Surrogate-model predictions

compound; method; remark; interfacial work of separation [J m-2]
Nb3Te (100) on a SmSF (001) substrate; ML-r2SCAN+rVV10; this method failed a lab check: work of separation; 2.05
Ti (0001) bonded to ZrO2 (001) (baddeleyite structure); ML-r2SCAN+rVV10; this method failed a lab check: a work of adhesion's change between two substrates; 3.09